These calculated values have been blurred a little, so none is exact

α-Al2O3, Ca_Al-Ti_Al complex / approximate DFT-HSE06 / E_CBM - E(-/2-): 1.8 eV
HfO2 (P21/c), Ca migration by the interstitial mechanism, monoclinic, charge +2 / approximate DFT-HSE06 / ΔE_m for migration in the (-1 0 2) plane: 2.26 eV